Estimated by a model fitted to DFT

According to ML-estimated r2SCAN+rVV10, P-421m BaTe3(100) on I4/mmm Ba4As2O(101) has a W_sep of 0.92 J/m^2.

According to ML-estimated r2SCAN+rVV10, the monoclinic Nb6C5(11-1)/rhombohedral Ti8C5(01-15) interface has a W_sep of 4.29 J/m^2.

According to ML-estimated r2SCAN+rVV10, F-43m SiGe(110) on C2/m Y2Si2O7(010) has a W_sep of 0.7 J/m^2.

According to ML-estimated r2SCAN+rVV10, P6/mmm CoSn(0001) on P63/mmc Pt2Si3(0001) has a W_sep of 3.32 J/m^2.

According to ML-estimated r2SCAN+rVV10, Pa-3 RuTe2(110) on Pnma CaSc2O4(001) has a W_sep of 0.75 J/m^2.

At the ML-estimated r2SCAN+rVV10 level, the cubic NiO(100)/tetragonal SrO2(001) interface shows a W_sep of 0.83 J/m^2.

According to ML-estimated r2SCAN+rVV10, the rhombohedral InF3(10-14)/monoclinic LiTa3O8(110) interface has a W_sep of 1.1 J/m^2.

According to ML-estimated r2SCAN+rVV10, the tetragonal Nb5Te4(110)/trigonal HfS2(0001) interface (remark: this method failed a lab check: work of separation) has a W_sep of 0.31 J/m^2.

At the ML-estimated r2SCAN+rVV10 level, the tetragonal IrO2(110)/orthorhombic MgB4(101) interface (remark: this method failed a lab check: work of separation) shows a W_sep of 3.37 J/m^2.

According to ML-estimated r2SCAN+rVV10, the hexagonal WN(10-10)/cubic PdGa(110) interface has a W_sep of 1.39 J/m^2.

At the ML-estimated r2SCAN+rVV10 level, the tetragonal Mo2N(001)/cubic Cs(110) interface shows a W_sep of 0.77 J/m^2.

At the ML-estimated r2SCAN+rVV10 level, the hexagonal Nb3Te4(10-10)/cubic Au(110) interface shows a W_sep of 1.49 J/m^2.